Machine-learning estimates, not calculations

[estimated r2SCAN+rVV10] LiF(100) [Fm-3m] grown on AgScO2(01-12) [R-3m]: work of separation = 0.62 J/m²
[estimated r2SCAN+rVV10] ScAl3(100) [Pm-3m] grown on RbNdSe2(10-14) [R-3m] (remark: this method failed a lab check: work of separation): work of separation = 0.67 J/m²
[estimated r2SCAN+rVV10] I4/mcm Fe2B(001) on Fm-3m TbN(100) (remark: this method failed a lab check: work of separation): work of separation = 3.72 J/m²
[estimated r2SCAN+rVV10] CuScS2(11-20) [P3m1] grown on Ca4Al6O13(100) [I-43m]: work of separation = 1.04 J/m²
[estimated r2SCAN+rVV10] CuZn(110) bonded to TaN(11−20) (ε-TaN structure) (remark: this method has passed no lab check, and failed one on pairs that react): work of separation = 1.86 J/m²
[estimated r2SCAN+rVV10] I4/mcm Ta2Ni(110) on I4/mmm Th2N2Te(102) (remark: this method failed a lab check: work of separation): work of separation = 2.51 J/m²
[estimated r2SCAN+rVV10] ScB12(100) [Fm-3m] grown on ZrO2(100) [Pca21] (remark: this method failed a lab check: work of separation): work of separation = 2.44 J/m²
[estimated r2SCAN+rVV10] P63/mmc Cr2AlC(10-10) on Fm-3m Au(100): work of separation = 2.02 J/m²
[estimated r2SCAN+rVV10] P63/mmc Nd(0001) on I41md TaAs(101): work of separation = 3.17 J/m²
[estimated r2SCAN+rVV10] TiSi2(001) [Cmcm] grown on CrB4(100) [Pnnm]: work of separation = 3.91 J/m²
[estimated r2SCAN+rVV10] Co(100) [Fm-3m] grown on CuScO2(11-20) [P63/mmc] (remark: this method failed a lab check: work of separation): work of separation = 1.43 J/m²
[estimated r2SCAN+rVV10] Ni2Si(100) [Pnma] grown on SrBr2(100) [P4/n] (remark: this method failed a lab check: work of separation): work of separation = 0.94 J/m²
[estimated r2SCAN+rVV10] RbN3(001) [I4/mcm] grown on SrSe(100) [Fm-3m]: work of separation = 0.49 J/m²
[estimated r2SCAN+rVV10] P63/mmc Hf(10-10) on Fd-3m LiGa(100): work of separation = 2.47 J/m²
[estimated r2SCAN+rVV10] MnIr(110) [P4/mmm] grown on W5Si3(100) [I4/mcm]: work of separation = 3.48 J/m²
[estimated r2SCAN+rVV10] VN(100) [Fm-3m] grown on ThRh3(100) [Pm-3m]: work of separation = 3.62 J/m²
[estimated r2SCAN+rVV10] IrSi(010) [Pnma] grown on GeO2(110) [P42/mnm] (remark: this method failed a lab check: work of separation): work of separation = 2.53 J/m²
[estimated r2SCAN+rVV10] K2SO4(100) [Pnma] grown on Ba3P2O8(0001) [R-3m]: work of separation = 0.69 J/m²
[estimated r2SCAN+rVV10] Cu3AsS4(010) [Pmn21] grown on GeO2(110) [P42/mnm]: work of separation = 0.72 J/m²
[estimated r2SCAN+rVV10] Fm-3m Pb(111) on F-43m InSb(110) (remark: this method failed a lab check: work of separation): work of separation = 0.67 J/m²
[estimated r2SCAN+rVV10] IrSi(011) [Pnma] grown on Cs2S(100) [Pnma] (remark: this method failed a lab check: work of separation): work of separation = 0.89 J/m²
[estimated r2SCAN+rVV10] Imm2 Cu2GeTe3(010) on P6/mmm LaGa2(10-11): work of separation = 1.32 J/m²
[estimated r2SCAN+rVV10] NbSi2(0001) [P6222] grown on Y5Si3(10-10) [P63/mcm]: work of separation = 3.05 J/m²
[estimated r2SCAN+rVV10] TaSb2(001) [C2/m] grown on GeS(001) [Pnma] (remark: this method failed a lab check: work of separation): work of separation = 1.88 J/m²
[estimated r2SCAN+rVV10] WC(10-10) [P-6m2] grown on RbDyS2(0001) [R-3m] (remark: this method failed a lab check: work of separation): work of separation = 0.39 J/m²
[estimated r2SCAN+rVV10] WB(001) [I41/amd] grown on NdOBr(001) [P4/nmm] (remark: this method failed a lab check: work of separation): work of separation = 0.26 J/m²
[estimated r2SCAN+rVV10] ScGe2(010) [Cmcm] grown on ZnTe(100) [F-43m] (remark: this method failed a lab check: work of separation): work of separation = 1.2 J/m²
[estimated r2SCAN+rVV10] Pb(100) [Fm-3m] grown on MoC(11-20) [P-6m2]: work of separation = 1.9 J/m²
[estimated r2SCAN+rVV10] V(110) [Im-3m] grown on PdGa(110) [P213]: work of separation = 3.64 J/m²
[estimated r2SCAN+rVV10] Ti5Si3(0001) [P63/mcm] grown on Tm2O2S(0001) [P-3m1] (remark: this method failed a lab check: work of separation): work of separation = 2.27 J/m²
[estimated r2SCAN+rVV10] TiB(001) [Pnma] grown on NiSi(111) [Pnma]: work of separation = 4.41 J/m²
[estimated r2SCAN+rVV10] Co2Al9(001) [P21/c] grown on CuGaO2(01-12) [R-3m] (remark: this method failed a lab check: work of separation): work of separation = 1.81 J/m²